| crystal | symmetry | functional | remark | result |
|---|---|---|---|---|
| tetragonal Zn$_4$Sr$_4$Te$_{19}$(1 0 0) | I-42m, No. 121 | ML-DFT-r2SCAN | - | ionisation energy 5.07 eV |
| triclinic CrP$_2$ | P-1, No. 2 | ML-DFT-r2SCAN | - | intrinsic resistivity at 300 K 60 μΩ·cm |
| a-ZrO$_2$ covered by AlMn | - | ML-DFT-r2SCAN | a learned potential made the glass; this method failed a lab check | effective work function (EWF) 3.69 eV |
| V$_3$Ir on ZnO(0001) | - | ML-DFT-r2SCAN | - | areal energy density of the interface -0.53 J m-2 |